# Approximate values from a learned model for known or invented materials

When Y₉HgWMo₅O₃₂ (space group P2) (temperature: 300) is calculated with ML-r2SCAN, the average LTC at 300 K excluding isotope scattering, from r2SCAN Boltzmann transport calculations is 1.86 W/m-K.